Estimated by a model fitted to DFT

{"compound": "HfO2", "space_group": "Pca21", "system": "Ti migration by the interstitial mechanism, polar orthorhombic, charge +1", "method": "ML-HSE06", "migration barrier [eV]": 2.77}
{"compound": "ZrO2", "space_group": "P42/nmc, #137", "system": "interstitial Fe (Fe_i) diffusion, tetragonal, q = +3", "method": "surrogate HSE06", "migration barrier [eV]": 2.2}
{"compound": "TiO2", "space_group": "P42/mnm", "system": "Si migration by the interstitial mechanism, rutile, charge +2", "method": "ML-estimated r²SCAN", "migration barrier [eV]": 1.12}
{"compound": "Y3Al5O12", "space_group": "Ia-3d, #230", "system": "interstitial Ba (Ba_i) diffusion, garnet, q = +2", "method": "estimated HSE06", "migration barrier [eV]": 1.48}
{"compound": "SiC", "space_group": "P63mc, #186", "system": "vacancy-assisted diffusion of substitutional Mo on C sites, 4H, q = -2", "method": "estimated HSE06", "migration barrier [eV]": 4.39}
{"compound": "CdTe", "space_group": "F-43m, #216", "system": "interstitial Ti (Ti_i) diffusion, zinc-blende, q = +4", "method": "ML-predicted r²SCAN", "migration barrier [eV]": 1.33}
{"compound": "ZrSiO4", "space_group": "I41/amd", "system": "Hf migration by the interstitial mechanism, zircon-type, charge +4", "method": "ML-estimated r²SCAN", "migration barrier [eV]": 1.18}
{"compound": "Al2O3", "space_group": "C2/m, #12", "system": "interstitial Te (Te_i) diffusion, θ-phase, q = +2", "method": "ML-predicted r²SCAN", "migration barrier [eV]": 0.88}
{"compound": "SnO", "space_group": "P4/nmm", "system": "Mn migration by the interstitial mechanism, tetragonal, charge +3", "method": "surrogate r²SCAN", "migration barrier [eV]": 0.71}
{"compound": "SnO2", "space_group": "P42/mnm, #136", "system": "interstitial Mn (Mn_i) diffusion, rutile, q = 0", "method": "ML-estimated r²SCAN", "migration barrier [eV]": 0.31}
{"compound": "Y2O3", "space_group": "Ia-3, #206", "system": "vacancy-assisted diffusion of substitutional S on O sites, bixbyite, q = -2", "method": "ML-estimated r²SCAN", "migration barrier [eV]": 2.96}
{"compound": "CaF2", "space_group": "Fm-3m, #225", "system": "interstitial Br (Br_i) diffusion, fluorite-type, q = -1", "method": "estimated r²SCAN", "migration barrier [eV]": 0.86}
{"compound": "InP", "space_group": "F-43m, #216", "system": "vacancy-assisted diffusion of substitutional Na on In sites, zinc-blende, q = -5", "method": "ML-r²SCAN", "migration barrier [eV]": 1.74}
{"compound": "WSe2", "space_group": "P63/mmc, #194", "system": "interstitial Au (Au_i) diffusion, bulk 2H, q = -1", "method": "ML-HSE06", "migration barrier [eV]": 1.05}
{"compound": "AlAs", "space_group": "F-43m", "system": "B migration by the interstitial mechanism, zinc-blende, charge +3", "method": "ML-predicted HSE06", "migration barrier [eV]": 0.97}
{"compound": "ZnSe", "space_group": "F-43m, #216", "system": "interstitial Ba (Ba_i) diffusion, zinc-blende, q = +2", "method": "estimated r²SCAN", "migration barrier [eV]": 1.22}